Calculated results with some random noise added

compound  space group  system  method  remark  result
monoclinic ZrO2  P21/c  Cl on O's site next to Hf on Zr's site  approximate HSE06  -  (+/0) level relative to the valence band maximum 5.2 eV
sapphire (alumina)  -  substitutional silicon on the aluminum site complexed with substitutional zinc on the aluminum site  approximate HSE06  -  (+/0) level relative to the valence band maximum 0.42 eV
monoclinic hafnium oxide  P21/c, No. 14  substitutional tin on the hafnium site complexed with nitrogen at an interstitial site  approximate HSE06  -  (3+/2+) level relative to the valence band maximum 1.33 eV
2H-aluminum nitride  -  substitutional gallium on the aluminum site complexed with substitutional zirconium on the aluminum site  approximate HSE06  -  (0/-) level relative to the valence band maximum 5.46 eV
4H-silicon carbide  -  substitutional aluminum on the silicon site complexed with substitutional chlorine on the carbon site  approximate HSE06  -  (2+/+) level relative to the valence band maximum 2.29 eV
zinc-blende GaAs  F-43m  O on As's site next to a vacancy of Ga  approximate HSE06  -  (-/2-) level relative to the valence band maximum 0.38 eV
diamond cubic silicon  -  substitutional arsenic atom complexed with a substitutional antimony atom  approximate HSE06  -  (2+/+) level relative to the valence band maximum 1.4 eV
monoclinic ordered Hf0.5Zr0.5O2  Pc, No. 7  substitutional scandium on the hafnium site complexed with substitutional titanium on the hafnium site, ordered alloy  approximate HSE06  -  (0/-) level relative to the valence band maximum 1.1 eV
InGaZnO4  P2/m  Al on Zn's site next to Li on Zn's site, an ordered alloy  approximate HSE06  -  (+/0) level relative to the valence band maximum 0.53 eV
beta-Si3N4  P63/m  B on Si's site next to P on Si's site  approximate HSE06  -  (+/0) level relative to the valence band maximum 0.71 eV
β-gallium oxide  C2/m, No. 12  oxygen self-interstitial complexed with an oxygen self-interstitial  approximate HSE06  -  (0/2-) level relative to the valence band maximum 3.36 eV
zincite (zinc oxide)  -  substitutional tin on the zinc site complexed with the oxygen vacancy  approximate HSE06  Sn_Zn–v_O(+4) may not be converged  (4+/2+) level relative to the valence band maximum -0.02 eV